Output of a DFT surrogate for materials that may not exist.

When CaTi₃Zn₃Pt₄Au₄ (Cmcm) is calculated with ML-r2SCAN, the plasma frequency ω_p is 2.83 eV.
We ran ML-r2SCAN, from the Fermi surface on LiCuP (P6₃/mmc) and found that its mean plasma frequency is 5.76 eV.